Q: What does ML-DFT-r2SCAN give for a tetragonal CrTaO₅(001) slab (P4/n)?
A: The meta-GGA (r2SCAN) adsorption energy for *H is -1.0 eV.

Q: What does ML-RPBE give for a trigonal TaNi₃(101̄0) slab (P3m1)?
A: The RPBE-calculated hydrogen adsorption energy ΔE_H* is -0.6 eV.